These calculated values have been blurred a little, so none is exact

We ran approximate r2SCAN on Sr on the Sn site paired with a Sn vacancy in charge state -6 in SnO2 in P42/mnm (rutile) (remark: The guest and the vacancy have formal charges of one sign, so they may repel, and be kept together only by the definition) and found that its migration barrier (in all three dimensions) is 2.94 eV.

When the +2 state of Ca in interstitial configuration in ZrSiO4 (zircon-type) is calculated with approximate HSE06, the rate-limiting migration barrier (along [0 0 1]) is 0.23 eV.

When the +2 state of interstitial Mg in ZrO2 (monoclinic) is calculated with approximate r2SCAN, the activation energy for migration (in all three dimensions) is 2.79 eV.

When migration of interstitial Pd in GaN in P63mc (wurtzite, charge 0) is calculated with approximate r2SCAN, the hopping barrier for long-range diffusion (within the (0 0 1) plane) is 0.3 eV.

We ran approximate r2SCAN on mobile interstitial As with charge -1 in CaF2 in Fm-3m (fluorite-type) and found that its long-range migration barrier (within the (1 1 1) plane) is 0.41 eV.

When the Bi_Si-V_Si pair [+1] in 4H-SiC (unpaired electrons: 2) is calculated with approximate r2SCAN, the diffusion barrier (within the (0 0 1) plane) is 6.55 eV.

We ran approximate r2SCAN on Pt(i) with charge +2 in HfSiO4 in I41/amd (zircon-type) and found that its long-range migration barrier (along [0 0 1]) is 1.23 eV.

When H_i carrying total charge -1 in AlN in P63mc (wurtzite) is calculated with approximate HSE06, the activation energy for migration (along [0 0 1]) is 2.33 eV.

We ran approximate r2SCAN on Ag atom at an interstitial site carrying total charge +2 in TiO2 (rutile, unpaired electrons: 1) (remark: The test that the top is a first-order saddle didn't settle) and found that its kinetic barrier to long-range diffusion (along [0 0 1]) is 0.47 eV.

When C_O with a neighbouring V_O, q = -2 in SiO2 in P3221 (α-quartz) is calculated with approximate r2SCAN (remark: The r2SCAN search in the smaller supercell gave a path whose top lies 0.4 eV above this path's highest saddle in that same cell; In r2SCAN a form with the empty site further from the guest, or the host further rearranged, lies up to 0.8 eV below the lowest compact form; The r2SCAN search in 72 sites also met a path whose top is at only about 4.2 eV; The lowest form's or the saddle's largest moves, in the smaller cell and then in HSE06, add up to over 0.8 Å, so HSE06's value is less sure), the hopping barrier for long-range diffusion (along [0 0 1]) is 4.15 eV.

When vanadium migration by the interstitial mechanism in In2O3 in Ia-3 (bixbyite, charge +3, unpaired electrons: 2) is calculated with approximate DFT-r2SCAN, the migration barrier (in all three dimensions) is 1.35 eV.

We ran approximate r2SCAN on migration of interstitial Ag in Cu2O in Pn-3m (cuprite, charge 0, unpaired electrons: 1) (remark: The search reached its limit of time before it had tried every likely hop, so a lower path is likelier than usual; The lowest form's or the saddle's largest moves, in the smaller cell and then in HSE06, add up to over 0.8 Å, so HSE06's value is less sure) and found that its migration energy (in all three dimensions) is 0.74 eV.

We ran approximate HSE06 on Al on interstitial sites in the +1 charge state in WS2 (bulk 2H) (remark: r2SCAN's barrier changed by -0.12 eV from the smaller supercell to the larger, so it may not be converged in the cell's size) and found that its hopping barrier for long-range diffusion (within the (0 0 1) plane) is 1.74 eV.

We ran approximate r2SCAN on Pt_Ta + V_Ta complex in TaC in Fm-3m (rock-salt) (remark: The search reached its limit of time before it had tried every likely hop, so a lower path is likelier than usual; The lowest form has the vacancy as far from the guest as the definition allows, so they may repel, and be kept together only by the definition) and found that its diffusion barrier (in all three dimensions) is 3.67 eV.

We ran approximate r2SCAN on interstitial H in the -1 charge state in ZnS in F-43m (zinc-blende) and found that its activation energy for migration (in all three dimensions) is 1.12 eV.

When interstitial Be diffusion in Sc2O3 in Ia-3 (bixbyite, charge +2) is calculated with approximate r2SCAN, the activation energy for migration (in all three dimensions) is 1.65 eV.

We ran approximate HSE06 on Ca in interstitial configuration, q = +2 in bulk 2H-WSe2 (remark: r2SCAN's barrier changed by -0.26 eV from the smaller supercell to the larger, so it may not be converged in the cell's size) and found that its long-range migration barrier (within the (0 0 1) plane) is 1.58 eV.

We ran approximate HSE06 on P migration by the interstitial mechanism in GeO2 in P42/mnm (rutile, charge +5) (remark: r2SCAN's barrier changed by +0.40 eV from the smaller supercell to the larger, so it may not be converged in the cell's size) and found that its rate-limiting migration barrier (along [0 0 1]) is 1.76 eV.

When Ga interstitial carrying total charge +3 in InP (zinc-blende) is calculated with approximate HSE06, the diffusion barrier (in all three dimensions) is 1.71 eV.

We ran approximate r2SCAN on the 0 state of diffusing Ar interstitials in LaAlO3 (rhombohedral) and found that its activation energy for migration (in all three dimensions) is 0.76 eV.

When interstitially diffusing Pd [0] in GaSb (zinc-blende) is calculated with approximate r2SCAN, the kinetic barrier to long-range diffusion (in all three dimensions) is 0.55 eV.

We ran approximate r2SCAN on Si migration by the vacancy mechanism in Y2O3 in Ia-3 (bixbyite, on Y's site, paired with a vacancy of Y, charge -2) and found that its activation energy for migration (in all three dimensions) is 3.25 eV.

When In migration by the interstitial mechanism in BN in P63/mmc (hexagonal, charge +1) is calculated with approximate HSE06, the energy barrier for diffusion (excluding formation) (within the (0 0 1) plane) is 0.23 eV.

We ran approximate r2SCAN on tungsten hopping via vacancies in Co in P63/mmc (hcp, on Co's site, paired with a vacancy of Co) and found that its energy barrier for diffusion (excluding formation) (in all three dimensions) is 0.6 eV.

We ran approximate r2SCAN on interstitial O atoms in Mo (bcc) and found that its migration enthalpy (in all three dimensions) is 0.77 eV.

We ran approximate r2SCAN on the interstitial Ni atom carrying total charge +1 in Si2N2O in Cmc21 (orthorhombic, unpaired electrons: 1) and found that its energy barrier for diffusion (excluding formation) (along [0 0 1]) is 0.06 eV.

We ran approximate r2SCAN on diffusing Ge interstitials in charge state 0 in Si3N4 in P63/m (β-phase) and found that its kinetic barrier to long-range diffusion (along [0 0 1]) is 0.2 eV.

When the Sn_Ga-V_Ga pair carrying total charge -2 in Ga2O3 (β-phase) is calculated with approximate r2SCAN (remark: r2SCAN's barrier changed by -0.33 eV from the smaller supercell to the larger, so it may not be converged in the cell's size), the migration barrier (along [0 1 0]) is 2.33 eV.

When H_int(-1) in Si (diamond-cubic) is calculated with approximate r2SCAN, the hopping barrier for long-range diffusion (in all three dimensions) is 0.64 eV.

We ran approximate HSE06 on Br interstitial [-1] in Al2O3 (corundum) and found that its activation energy for migration (in all three dimensions) is 1.51 eV.

We ran approximate r2SCAN on interstitial Fe atoms in charge state +2 in In0.5Ga0.5As, with In and Ga in alternate (001) planes (the real alloy is mostly random) (unpaired electrons: 4) (remark: The search reached its limit of time before it had tried every likely hop, so a lower path is likelier than usual) and found that its migration barrier (within the (0 0 1) plane) is 0.9 eV.

We ran approximate r2SCAN on Cl migration by the interstitial mechanism in BAs in F-43m (zinc-blende, charge -1) and found that its migration barrier (in all three dimensions) is 1.94 eV.